# Estimates from a network trained on simulations for real and hypothetical materials

ML-r2SCAN run on Cr5Ga in Cmmm finished: shear modulus = 107 GPa